# Neural-network predictions (not simulated directly)

compound, symmetry, theory, ΔE_f [eV atom⁻¹]
Al3CsLiO14P3Rb2, "P1, No. 1", ML-r2SCAN+rVV10, -2.8